Learned estimates of DFT results

Compound, Symmetry, Theory, Remark, Result
Pd4Mn3, #191, ML-r2SCAN meta-GGA, -, imaginary part of the dielectric constant due to interband transitions at 0.5 eV 46
Al3Cu2P3H2N6Cl, P-1, ML-r2SCAN with spin–orbit coupling, -, energy separation of the spin-split conduction bands 0.0 meV
La2Hf2Al9Fe3, P-3m1, ML-r2SCAN meta-GGA, -, transverse wave speed cT 3.35 km s⁻¹
TmTaOs2, P4/mmm, ML-r2SCAN meta-GGA, 4f levels left out, predicted band gap including spin-orbit coupling 0.00 eV